Crystal, Space group, Functional, Density of states at the Fermi energy [per eV per atom]
C2 Fe2 Th1, "I4/mmm, #139", ML-DFT (r2SCAN), 0.410
Hf9 N12 Sc1, "P2/m, #10", ML-DFT (r2SCAN), 0.125